Estimates for ideal, clean interfaces

crystal  theory  remark  result
Sr₂Ge(100) with a Sr₂Si(100) overlayer  estimated r²SCAN+rVV10  -  work per unit area to separate the interface into two free surfaces 1.19 J/m^2
Au(111) with a Ti₂C(100) overlayer  estimated r²SCAN+rVV10  -  work per unit area to separate the interface into two free surfaces 2.71 J/m^2
Sr₃Sn₂O₇(100) with a PtGe(001) overlayer  estimated r²SCAN+rVV10  this method failed a lab check: work of separation  work per unit area to separate the interface into two free surfaces 1.09 J/m^2
RuB₂(210) covered by Pd(001)  estimated r²SCAN+rVV10  this method has passed no lab check, and failed one on pairs that react  reversible work per unit area to separate the interface into two free surfaces 4.01 J/m^2
Mo₃Ge(110) with a NbTe₄(100) overlayer  estimated r²SCAN+rVV10  -  work per unit area to separate the interface into two free surfaces 2.62 J/m^2
Ca₃GeO(121) with a Si(110) overlayer  estimated r²SCAN+rVV10  -  work per unit area to separate the interface into two free surfaces 1.89 J/m^2
AlInP₂(112) [zincblende (110)] with a SrCN₂(01-12) overlayer  estimated r²SCAN+rVV10  -  work per unit area to separate the interface into two free surfaces 1.13 J/m^2
Fm-3m TaC(100) on P42/mnm TiO2(100)  estimated r²SCAN+rVV10  this method failed a lab check: work of separation  work per unit area to separate the interface into two free surfaces 0.91 J/m^2
RbSmS₂(10-11) with a TaMoN(001) overlayer  estimated r²SCAN+rVV10  this method failed a lab check: work of separation  work per unit area to separate the interface into two free surfaces 0.68 J/m^2
Hf₂Si(001) with a TiW(110) [bcc (110)] overlayer  estimated r²SCAN+rVV10  -  work per unit area to separate the interface into two free surfaces 4.07 J/m^2
CaTiO₃(010) with a LaCuO₃(01-12) overlayer  estimated r²SCAN+rVV10  this method failed a lab check: work of separation  work per unit area to separate the interface into two free surfaces 3.09 J/m^2
C2/m TiO(201) on R-3m NaInSe2(10-14)  estimated r²SCAN+rVV10  this method failed a lab check: work of separation  work per unit area to separate the interface into two free surfaces 2.05 J/m^2
Nb₃S₄(10-10) with a Mg(10-10) overlayer  estimated r²SCAN+rVV10  -  work per unit area to separate the interface into two free surfaces 1.31 J/m^2
TiTe₂(0001) with a Sr₃SnO(110) overlayer  estimated r²SCAN+rVV10  -  work per unit area to separate the interface into two free surfaces 0.98 J/m^2
HfN(001) covered by Re(0001)  estimated r²SCAN+rVV10  this method has passed no lab check, and failed one on pairs that react  reversible work per unit area to separate the interface into two free surfaces 3.49 J/m^2
Sn(100) on SrSnO3(001) (orthorhombic perovskite structure)  estimated r²SCAN+rVV10  this method failed a lab check: a work of adhesion's change between two substrates  reversible work per unit area to separate the interface into two free surfaces 1.17 J/m^2